Estimates, from a fitted model

# ML-estimated heat of formation [eV/atom]
SiAu = -0.05
neodymium molybdenum germanide (NdMo5Ge) = -0.16
potassium cobalt fluoride (K5Co3F14) = -2.6
zirconium nitride (ZrN2) = -1.3
dysprosium aluminum chloride (DyAlCl6) = -2.2
NaHCl2 = -1.4
gadolinium disulfide (GdS2) (P-3m1, no. 164) = -2.0
potassium ruthenium oxide (K2RuO3) = -1.5
intermetallic Pb3Pt2 = -0.26
MgS2 = -1.2
mercury bromide (HgBr3) = -0.50
SiH2 = 0.06
Cs2RbRh4Cl3O15 = -0.80
intermetallic Co2RuGa = -0.21
Pr2BH3O6 = -2.6
ytterbium lead oxide (Yb2Pb2O7) = -2.3
silver yttrium fluoride (AgYF4) = -3.3
holmium oxide (HoO2) = -3.4
LaAl4 = -0.39
cesium potassium gadolinium chloride (Cs2KGdCl6) = -2.5
PClO = -1.3
zirconium phosphide (Zr7P4) = -1.3
intermetallic Ta7In3 = -0.04
Li5Ge2AuF16 = -2.6
Co1.8Ni1.2Sn2S2 = -0.41
cerium iridium oxide (CeIr2O6) = -1.8
thallium potassium selenide (TlK9Se5) = -1.2
intermetallic RbIn2Cu2 = -0.09
intermetallic Mg3Sn5PdAu3 = -0.39
InH3Cl6 = -1.0
cobalt titanium carbide (Co2TiC) = -0.43
chromium rhodium sulfide (CrRh16S15) = -0.50